Machine-learning estimates, not calculations

At the ML-predicted HSE06 level, a complex of an In_C substitution and interstitial K in 4H-SiC shows a Fermi-level-dependent binding energy at the valence band's top of -0.33 eV. At the estimated HSE06 level, a vacant O site in the first coordination shell of an interstitial Co atom in monoclinic HfO2 shows a neutral binding energy of 0.98 eV.